Machine-learning estimates, not calculations

When the Cd(Hf)-F(i) associate in monoclinic HfO2 (P21/c) is calculated with ML-HSE, the E_bind (energy released on pairing) for Cd(Hf)^2- + F(i)^- ⇌ (Cd(Hf)–F(i))^3- is -0.08 eV.